crystal  symmetry  functional  high-frequency relative permittivity
RbLuBeS3  Cmmm  ML-r2SCAN and r2SCAN+rVV10  4.41